Estimates, from a fitted model

For each compound: ML-estimated formation enthalpy per atom [eV/atom]; ML-estimated θ_D [K]
MnS2H2, -0.53 270
Lu2Mg2O7, -2.97 490
Co9Y21Ce, -0.18 210
HfF2, -3.06 310
RuMo2La12S2O32, -3.12 360
monoclinic Ru2Cs2O4 (P2_1/c, monoclinic), -1.33 230
orthorhombic Re2Zn (Pna2_1, orthorhombic), 0.02 370
LaIr, -0.65 170
hexagonal PtMg (P6_3/mmc, hexagonal), -0.78 290
CdTa3I2Cl15, -1.30 130
Co3Lu2Cs4F16, -3.21 260
Pd12Sb4Se13, -0.39 200
germanous oxide, -1.41 380
Pb2Fe3Rb14Br24, -1.61 140
Ba3GaSb3, -1.03 180
Mn2Os, -0.04 410
Sn2Co4Gd2Te6O23, -1.68 330
Mn5Co6O16, -1.66 530
diiron triselenide, -0.35 210
Pb4Al6S13, -1.04 240
cubic lutetium sesquiselenide (Ia-3, cubic), -2.04 220
AuCdCs2Br7, -1.16 120
Pb2ZnLi2Se4, -0.82 200
AlGeMo, -0.31 450
Na5Cd3Cl11, -1.75 220
cubic Cu0.34Zn0.66Cr2S4 (Fd-3m, cubic), -0.90 370
BeBi, 0.14 220
Nb2V, -0.03 290
KSe3, -0.56 170
Y1.07S1.4O0.6, -2.62 340
manganese(II) hydride, -0.12 530
K3CoAsO4, -1.69 280